Surrogate-model predictions

With surrogate hybrid DFT (HSE06), we obtain for a defect pair of a N-for-O substitution and a Sn-for-Al substitution in sapphire (Al2O3) (remark: shallow levels aren't counted) a trap level Et − Ev (+/0) of 1.99 eV.
Calculations on interstitial Li next to interstitial Na in monoclinic HfO2 (P21/c) with ML-hybrid DFT (HSE06) (remark: shallow levels aren't counted) yield a trap level Et − Ev (2+/0) of 5.06 eV.
Calculations on a defect pair of a Lu-for-Al substitution and an interstitial Fe atom in AlN with ML-hybrid DFT (HSE06) (remark: shallow levels aren't counted) yield a trap level Et − Ev (+/0) of 3.32 eV.
With estimated hybrid DFT (HSE06), we obtain for a defect pair of a N-for-O substitution and a Se-for-O substitution in α-quartz SiO2 (remark: shallow levels aren't counted) a trap level Et − Ev (3+/2+) of 0.11 eV.
Calculations on a defect pair of a N-for-Si substitution and a S-for-Si substitution in 4H-SiC (P63mc) with surrogate hybrid DFT (HSE06) (remark: shallow levels aren't counted) yield a trap level Et − Ev (2+/+) of 0.98 eV.
With ML-hybrid DFT (HSE06), we obtain for a defect pair of a Mg-for-Hf substitution and antisite Zr on the O sublattice in monoclinic HfZrO4 (Pc) (ordered mixed crystal) (remark: shallow levels aren't counted) a trap level Et − Ev (5+/4+) of 0.38 eV.
With ML-estimated hybrid DFT (HSE06), we obtain for a defect pair of a Mg-for-Zr substitution and a Mn-for-Zr substitution in monoclinic ZrO2 (remark: shallow levels aren't counted) a trap level Et − Ev (+/0) of 0.98 eV.
With ML-estimated hybrid DFT (HSE06), we obtain for a defect pair of a C-for-O substitution and a P-for-Ga substitution in β-Ga2O3 (remark: shallow levels aren't counted) a trap level Et − Ev (2+/+) of 2.69 eV.